Output of a DFT surrogate for real and hypothetical materials

According to ML-r2SCAN, BiSO₄F in Pnma (T = 300 K) has an isotopically pure lattice thermal conductivity of 1.0 W/(m K).
At the ML-HSE06 with spin–orbit coupling level, the interface of GaN with In₀.₃₇₅Al₀.₅Ga₀.₁₂₅N on Al₀.₁₂₅Ga₀.₈₇₅N(0001) (remark: this method failed a lab check) shows a hole barrier from the first layer into the second of -0.2 eV.
At the ML-r2SCAN+rVV10 level, Se₀.₅₄Ge₀.₂₆Te₀.₂ glass (remark: a learned potential made the glass) shows a Young's modulus of 15 GPa.
According to ML-r2SCAN+rVV10, Fm-3m LaS(100) on Pmn21 Cu2CdSiS4(010) (remark: this method failed a lab check) has a work of separation of 0.9 J/m².
According to ML-r2SCAN+rVV10, IOF3 in Pc (at 300 K) has an isotopically pure lattice thermal conductivity of 1.0 W/(m K).
At the ML-HSE06 with spin–orbit coupling level, the interface of InAs₁₋ₓSbₓ (x = 0.0625) with InₓAl₁₋ₓSb (x = 0.1875) on InAs₀.₆₂₅P₀.₃₇₅(001) (remark: this method failed a lab check) shows a hole barrier from the first layer into the second of -0.3 eV.
According to ML-HSE06, CdRb₂H₄ in Pnma has a predicted band gap of 4.8 eV.
At the ML-r2SCAN+rVV10 with HSE06 band edges level, a Cs antisite on the Nb site (CsNb) in NbBeCsSe₄ in I4̄ (growth conditions most conducive to defect formation) (remark: further charges may be stable) shows a formation energy with Fermi level in mid gap of 3.2 eV.
At the ML-r2SCAN+rVV10 level, the (10-12) surface of ZnCo3S8 in P63/mmc shows a work function of 5.5 eV.
According to ML-r2SCAN+rVV10 with HSE06 band edges, 1L InSe supported on Ni(100) (remark: this method failed a lab check) has an electron barrier of 0.6 eV.
According to ML-r2SCAN+rVV10, the (210) surface of Hf3InC in Pm-3m has a work function of 3.8 eV.
At the ML-HSE06 with spin–orbit coupling level, the interface of Al₀.₂₅Ga₀.₇₅As₀.₅₆₂₅Sb₀.₄₃₇₅ with InP on In₀.₅Al₀.₅As(001) (remark: this method failed a lab check) shows an electron barrier from the first layer into the second of -0.3 eV.
According to ML-r2SCAN, amorphous Si59La36Y5 oxynitride with 17% N (remark: a learned potential made the glass) has a formation energy of -2.9 eV/atom.
At the ML-r2SCAN with hybrid band edges level, a-B₀.₅Si₀.₅O₀.₃₉N₀.₉₁ on 4H-SiC (remark: a learned potential made the glass; this method failed a lab check) shows an electron barrier of 2.5 eV.
According to ML-r2SCAN with HSE06's shift, amorphous Zr56Hf44 oxynitride with 71% N (remark: a learned potential made the glass; this method failed a lab check) has a predicted Tauc gap of 2.8 eV.
According to ML-HSE06, PdNbSbO₆ in P312 has an electronic permittivity of 5.3.